Compound  Method  Remark  Predicted Tauc bandgap E_g [eV]
a-Te0.61Sc0.39O1.805  ML-r²SCAN with HSE06's shift  a learned potential made the glass; this method failed a lab check  3.79
a-Nb0.77Hf0.23O2.385  ML-r²SCAN with HSE06's shift  a learned potential made the glass; this method failed a lab check  4.22
amorphous Ge14S86  ML-r²SCAN with HSE06's shift  a learned potential made the glass; this method failed a lab check  2.45
a-Ti0.55Ta0.32Sr0.07Nb0.06O2.12  ML-r²SCAN with HSE06's shift  a learned potential made the glass; this method failed a lab check  4.19